K<sub>2</sub>TlNpS<sub>4</sub> (space group #1) / ML-DFT (r2SCAN) / electronic permittivity by r2SCAN: 6.05
InAs/InAlP (50% In) heterojunction (substrate: GaP(001)) / ML-HSE06 with spin–orbit coupling (remark: this method failed a lab check) / hole barrier from the first layer into the second: 1.13 eV
Mn<sub>6</sub>Ge<sub>2</sub>C (space group #156) / ML-DFT (r2SCAN) / predicted band gap: 0.00 eV
Na<sub>3</sub>Al<sub>16</sub>Ge<sub>2</sub> (space group #65) / ML-r2SCAN+rVV10 / bulk modulus: 59 GPa
PtTe<sub>2</sub>/diamond(111) interface / ML-r2SCAN with HSE06 band edges (remark: this method failed a lab check) / electron barrier: 3.91 eV
In0.375Ga0.625As0.3125P0.6875/Al0.9375Ga0.0625As0.5P0.5 on GaAs(001) / ML-HSE06 with spin–orbit coupling (remark: this method failed a lab check) / electron barrier from the first layer into the second: -0.13 eV
LiNb3O8 (space group P21/c) / ML-DFT (r2SCAN) / electronic permittivity by r2SCAN: 5.09
Ca<sub>2</sub>YAg (space group #99) / ML-DFT (r2SCAN) / formation energy: -0.10 eV per atom
Ru7Au (space group Fm-3m), Ru migration by the vacancy mechanism, path: the easiest / ML-r2SCAN on a learned potential's paths / migration barrier: 1.82 eV
Cs<sub>2</sub>HfO<sub>3</sub> (space group #63) / ML-DFT (r2SCAN) / predicted band gap: 4.42 eV
MnFe<sub>3</sub>Al<sub>4</sub> (space group #229), (3 1 0)-oriented surface / ML-DFT (r2SCAN) / work function: 4.21 eV
NbSe<sub>2</sub>/ML HfS<sub>2</sub> junction / ML-r2SCAN+rVV10 with HSE06 band edges (remark: this method failed a lab check) / electron barrier: 0.83 eV
KYbP<sub>2</sub>O<sub>7</sub> (space group #14), (1 2 -1)-oriented surface / an ML model of the study of adsorption in HSE06 (starting from r2SCAN's structures) / adsorption energy of H by HSE06: -0.26 eV
CdAs<sub>2</sub>(110) grown on SnSe<sub>2</sub>(0001) / ML-r2SCAN+rVV10 with HSE06 band edges / valence offset (film less substrate): 0.95 eV
K<sub>2</sub>Ge<sub>2</sub>Se<sub>3</sub> (space group #12), (0 0 1)-oriented surface / ML-DFT (r2SCAN) / surface energy: 0.18 J/m²
SrVO3 on diamond(110) / ML-DFT (r2SCAN) / interface energy: 3.32 J/m²
scandium monotelluride (space group #225) / ML-DFT (r2SCAN) / shear modulus: 29.1 GPa
NbIr<sub>3</sub>(100)/ScNiSb(100) interface / ML-r2SCAN+rVV10 with HSE06 band edges (remark: this method failed a lab check) / electron barrier: 0.33 eV
Ni4Sb5As5F24 (space group P21/c) / ML-r2SCAN+U and HSE06 / static dielectric constant: 6.9
Sr<sub>3</sub>Mg<sub>2</sub>HgZn<sub>3</sub>Sb<sub>6</sub> (space group #8) / ML-DFT (r2SCAN) / bulk modulus: 41.8 GPa
Ni<sub>2</sub>Si<sub>3</sub> (space group #167) / ML-DFT (r2SCAN) / predicted band gap: 0.00 eV
La<sub>2</sub>Al<sub>9</sub> (space group #65) / ML-DFT (r2SCAN) / bulk modulus: 72 GPa
Sr<sub>3</sub>Ir<sub>4</sub>Ge<sub>4</sub> (space group #71) / ML-DFT (r2SCAN) / shear modulus: 47.2 GPa
Tl<sub>2</sub>Zn<sub>2</sub>ThTeS<sub>4</sub> (space group #63) / ML-DFT (r2SCAN) / electronic permittivity by r2SCAN: 6.81
RbYbO<sub>2</sub> (space group #194) / ML-DFT (r2SCAN) / electron effective mass: 16.5 electron masses
cubic LaAlO<sub>3</sub>(110) covered by ZnSe(111)A / ML-r2SCAN+rVV10 (remark: this method failed a lab check) / work of separation: 0.92 J/m²
ZrNbO<sub>4</sub>F (space group #9), at a temperature of 300 K / ML-DFT (r2SCAN) / isotopically pure lattice thermal conductivity: 3.4 W/(m K)
Lu<sub>3</sub>Al(WS<sub>6</sub>)(BS<sub>3</sub>)<sub>2</sub> (space group #146) / ML-hybrid DFT (HSE06) / predicted band gap: 1.97 eV
bismuth sulphide (space group #62), H in an interstitial position / an ML model of the study of a defect (r2SCAN+rVV10, against HSE06's band edges) (remark: further charges may be stable) / defect's formation energy in mid-gap, under the growth that favours it: 0.47 eV
K<sub>4</sub>ZnIn<sub>6</sub>Sn<sub>2</sub>S<sub>16</sub> (space group #9) / ML-hybrid DFT (HSE06) / electronic permittivity: 4.39
MgBiO<sub>2</sub>F (space group #11) / ML-DFT (r2SCAN) / shear modulus: 29.4 GPa
LaSi/AlN(000-1) interface / ML-DFT (r2SCAN) / interface energy: 1.65 J/m²